Estimated by a model fitted to DFT

ML-HSE06 gives interstitial Si (Si_i) diffusion in zinc sulfide (ZnS) (F-43m) (zinc-blende, q = 0) a migration barrier of 0.79 eV.